Learned estimates of DFT results for known or invented materials:

* Mg1 O8 Ti1 V2 [P-1]: ML-r2SCAN+U+rVV10 (remark: without LO-TO splitting) highest Γ-point phonon frequency 956 cm-1
* Ge1 N4 Sr1 Zn3 [C2/c]: ML-r2SCANh (remark: without LO-TO splitting) highest Γ-point phonon frequency 753 cm-1
* NaSn(N2O4)F·H2O [P-1]: ML-r2SCAN+rVV10 (remark: without LO-TO splitting) highest Γ-point phonon frequency 3648 cm-1
* Au1 Cs4 Sc3 Te4 [Pmma]: ML-r2SCAN (remark: without LO-TO splitting) highest Γ-point phonon frequency 247 cm-1